{"compound": "amorphous (Al2O3)0.316(WO3)0.592(ZnO)0.092", "method": "ML-r2SCAN meta-GGA", "remark": "a learned potential made the glass", "static relative permittivity": 8}
{"compound": "TiB2PtO6", "space_group": "R3, No. 146", "method": "ML-r2SCAN+U", "remark": "without LO-TO splitting", "highest optical phonon frequency at Γ [cm^-1]": 1248}
{"compound": "Ag16Sn2Te9Se3", "space_group": "Pmn2_1, No. 31", "method": "ML-r2SCAN meta-GGA", "optical permittivity ε_opt": 12}
{"compound": "Nb3Sb4S2", "space_group": "C2/m, No. 12", "method": "ML-r2SCAN+rVV10, quasi-harmonic to first order", "mean linear thermal expansion coefficient at room temperature from r2SCAN [ppm/K]": 10}
{"compound": "amorphous Si57La39Ti4 oxide", "method": "an ML model of a learned potential", "mass density [g/cm^3]": 4.0}
{"compound": "CaLaWVO6", "space_group": "Pc, No. 7", "method": "ML-r2SCAN+U", "remark": "without LO-TO splitting", "highest optical phonon frequency at Γ [cm^-1]": 738}
{"compound": "In0.125Al0.875As0.875P0.125–In0.6875Ga0.3125As heterointerface, strained to GaSb (110)", "method": "ML-HSE06 with spin–orbit coupling", "remark": "this method failed a lab check", "valence band offset ΔEv (positive if lower in In0.6875Ga0.3125As) [eV]": -0.3}
{"compound": "amorphous (In2O3)0.496(SiO2)0.425(La2O3)0.079", "method": "ML-r2SCAN+rVV10", "remark": "a learned potential made the glass", "Young's modulus (Y) [GPa]": 91}
{"compound": "UTaPd2F12", "space_group": "Cc", "method": "ML-r2SCAN meta-GGA", "effective mass of holes [m0]": 22}
{"compound": "Mg2InPN4", "space_group": "Pmn2_1, No. 31", "method": "ML-r2SCAN meta-GGA", "optical permittivity ε_opt": 4.6}
{"compound": "VCN2", "space_group": "R-3m, No. 166", "system": "Va_N", "method": "ML-HSE06 hybrid DFT", "remark": "further charges may be stable", "E(1+/0) - E_VBM [eV]": 1.2}
{"compound": "PbHf0.75Sn0.25O3–CaHfO3 heterointerface, strained to YInO3 (001)", "method": "an ML model of a dielectric-dependent hybrid with spin–orbit coupling", "remark": "this method failed a lab check", "valence band offset ΔEv (positive if lower in CaHfO3) [eV]": 1.0}
{"compound": "AgNbO3–Ba0.5Pb0.5Zr0.75Hf0.25O3 heterointerface, strained to SrHf0.5Ti0.5O3 (001)", "method": "an ML model of a dielectric-dependent hybrid with spin–orbit coupling", "remark": "this method failed a lab check", "valence band offset ΔEv (positive if lower in Ba0.5Pb0.5Zr0.75Hf0.25O3) [eV]": 0.2}
{"compound": "RbLa2AgS4", "space_group": "Cmcm, No. 63", "method": "ML-r2SCAN+rVV10", "conduction-band effective mass [m0]": 0.9}
{"compound": "amorphous Ge30Si8Se62 (at.%)", "method": "ML-r2SCAN+D3", "remark": "a learned potential made the glass", "energy of formation [eV per atom]": -0.2}
{"compound": "Zn4InFe7O16", "space_group": "R3m, No. 160", "method": "ML-r2SCAN+U", "remark": "without LO-TO splitting", "highest optical phonon frequency at Γ [cm^-1]": 673}